ML estimates for real and hypothetical materials:

| Compound | Symmetry | System | Functional | Remark | Result |
|---|---|---|---|---|---|
| amorphous AlGaO3 on monolayer MoTe2 | - | - | ML-r2SCAN with hybrid band edges | a learned potential made the glass; this method failed a lab check | conduction band discontinuity (AlGaO₃ relative to MoTe₂) 0.4 eV |
| Pt3Sn(111) on HfO2(110) (polar orthorhombic hafnia structure) | - | - | ML-r2SCAN+rVV10 | this method failed a lab check | W_sep 1.6 J/m2 |
| P6/mmm TiB₂(0001) deposited on P2₁/c Ba₂TiO₄(001) | - | - | ML-r2SCAN+rVV10 | this method failed a lab check | W_sep 1.4 J/m2 |
| InCo₂NiSn₃ | I-4m2, No. 119 | (112) slab | ML-DFT-r2SCAN | - | E_surf 1.0 J/m2 |
| Cu₂InTe₃ | Imm2, No. 44 | (310) slab | ML-BEEF-vdW, on RPBE's structures | - | CO adsorption energy (BEEF-vdW) -0.4 eV |
| Na₃MoO₄Cl | P4/nmm, No. 129 | (101) slab | ML-DFT-r2SCAN | - | ionization potential 6.3 eV |
| ZnNi7PdN2 | Pmmm | - | ML-DFT-r2SCAN | - | incompressibility 211 GPa |
| amorphous Ti53Zr47 oxide | - | - | ML-r2SCAN with HSE06's shift | a learned potential made the glass; this method failed a lab check | estimated E_Tauc 4.2 eV |
| WMo₃₅N₁₉ | Cm, No. 8 | (010) slab | ML-DFT-r2SCAN | - | electron work function 4.3 eV |
| Rb₂LuVO₂F₆ | R3m, No. 160 | - | ML-DFT-r2SCAN | - | G 19 GPa |
| amorphous Ti43Zr27Ge21Y9 oxide | - | - | ML-r2SCAN with HSE06's shift | a learned potential made the glass; this method failed a lab check | estimated E_Tauc 4.3 eV |
| V₃Si–c-BN(001) interface | - | - | ML-DFT-r2SCAN | - | energy per unit interface area 3.4 J/m2 |
| CdBeS₂ | I-42d, No. 122 | (105) slab, from the bulk band edges | ML-DFT-HSE06 | - | ionization potential 6.8 eV |
| Ti₃Pt₅–CdSe(000-1) interface | - | - | ML-r2SCAN with HSE06 band edges | this method failed a lab check | E_c − E_F at the interface 0.3 eV |
| PbSnP₄N₈ | Pc, No. 7 | neutral Pb vacancy (V_Pb), at the Pb-rich extreme | ML-DFT-r2SCAN | - | formation enthalpy 4.2 eV |
| TaV5C4 | C2/m | (100) surface | ML-DFT-r2SCAN | - | hydrogen adsorption energy calculated with the r²SCAN functional -1.1 eV |